| formula | space group | system | method | remark | result |
|---|---|---|---|---|---|
| iron cobalt germanide (Fe8Co2Ge) | No. 12 | Co_Ge + Ge_Co antisite pair, charge: 0 | ML-r2SCAN | - | energy to exchange two nearby atoms -0.12 eV |
| monolayer SnS2 on Al(110) | - | - | ML-r2SCAN+rVV10 with HSE06 band edges | this method failed a lab check | electron barrier 0.89 eV |
| B11C12N9 | No. 42 | nitrogen vacancy (V_N) diffusion, ion charge: -3, path: the easiest | ML-r2SCAN on a learned potential's paths | - | migration barrier 2.78 eV |
| β-(AlxGa1−x)2O3 (x = 0.375)/β-Al0.75Sc0.5Ga0.75O3 (substrate: β-Al0.75Ga1.25O3(−201)) | - | - | an ML model of a dielectric-dependent hybrid+SOC | this method failed a lab check | electron barrier from the first layer into the second 0.49 eV |
| nickel beryllium oxide (NiBeO2) | No. 1 | (201) face, from the bulk band edges | ML-r2SCAN | - | ionization potential 5.30 eV |
| CaGe3Li4N6(010) surface | No. 59 | - | ML-r2SCAN | - | surface energy 1.11 J/m2 |
| LaScO3/Sr0.5Pb0.5HfO3 on BaHf0.75Sn0.25O3(001) | - | - | an ML model of a dielectric-dependent hybrid+SOC | this method failed a lab check | hole barrier from the first layer into the second -0.64 eV |
| WN(0001) [P-6m2]/CdS(11-20) [P6_3mc] interface | - | - | ML-r2SCAN+rVV10 with HSE06 band edges | this method failed a lab check | electron barrier -0.11 eV |
| Mg38S6Se31Te | No. 174 | - | ML-r2SCAN | - | static dielectric constant 10.0 |
| TaNi8 intermetallic | No. 12 | - | ML-r2SCAN | - | bulk modulus 228 GPa |
| GeKO5Ta(011) surface | No. 52 | from the bulk band edges | ML-HSE06 | - | ionization potential 7.36 eV |
| MoNb2Tc4TiV16 | No. 5 | - | ML-r2SCAN+rVV10 | - | estimated band gap 0.00 eV |
| YPO4 | I41/amd | Mn on Y's site | ML-HSE06 | further charges may be stable | transition level above valence band (0/-1) 1.27 eV |
| Sc2TiV8Ni2 | P4/mmm | - | ML-r2SCAN, quasi-harmonic to first order | - | mean linear thermal expansion at 300 K by r2SCAN 9.4 10⁻⁶/K |
| amorphous Al0.6Ta0.4O1.9 on InAs | - | - | ML-r2SCAN with hybrid band edges | a learned potential made the glass; this method failed a lab check | electron barrier 3.23 eV |
| scandium neptunium molybdenum oxide (ScNpMoO6) | No. 102 | - | ML-r2SCAN | without LO-TO splitting | highest zone-center phonon 748 cm-1 |
| bcc Mg | - | dilute solid solution of ruthenium | ML-r2SCAN | - | heat of solution from its element 0.14 eV |
| amorphous Ta66H16Hf11Ti7 oxide | - | - | ML-r2SCAN+rVV10 | a learned potential made the glass | formation energy -3.00 eV/atom |
| zirconium iridium niobium boride (Zr2Ir5NbB2) | No. 127 | - | ML-r2SCAN | - | plasma frequency 4.09 eV |
| a-Si0.71Mg0.19Sr0.1OxNy (N/(N+O) = 0.38) | - | - | ML-r2SCAN | a learned potential made the glass | formation energy -2.20 eV/atom |
| copper tin iridium oxide (CuSnIrO4) | No. 74 | - | ML-r2SCAN+rVV10 | - | shear modulus 48.5 GPa |
| Pnnm Pd2B(101) on I-42m Cu2SrGeSe4(001) | - | - | ML-r2SCAN+rVV10 | this method failed a lab check | work of separation 1.13 J/m² |
| Al5BaPdRh16Te24 | No. 44 | - | ML-r2SCAN | - | formation energy -0.57 eV/atom |
| amorphous B34Fe60Hf6 alloy | - | - | ML-r2SCAN | a learned potential made the glass | density 7.93 g/cm³ |
| In2CuBi5Pd3Au | Cmce | - | ML-HSE06 | - | estimated band gap 0.00 eV |
| LuSi/Ge(100) metal-semiconductor junction | - | - | ML-r2SCAN with HSE06 band edges | this method failed a lab check | electron barrier 0.34 eV |
| amorphous BaSi–InGaAs2 interface | - | - | ML-r2SCAN with hybrid band edges | a learned potential made the glass; this method failed a lab check | electron barrier 1.68 eV |
| BaGeN4Y2 | No. 63 | - | ML-r2SCAN | - | estimated band gap 1.21 eV |
| Ta2ScWCN3 | P63/mmc | - | ML-r2SCAN | - | bulk modulus 328 GPa |
| BiHfO6Sb | No. 163 | temperature: 300 | ML-r2SCAN | - | mean lattice thermal conductivity with one isotope of each element at 300 K by the Boltzmann equation in r2SCAN 3.20 W/(m K) |
| Ta4CoRh intermetallic | No. 136 | - | ML-r2SCAN | - | formation energy -0.24 eV/atom |
| strontium titanium oxide (SrTi5O11) | No. 14 | (010) face | ML-r2SCAN | - | surface energy 0.96 J/m2 |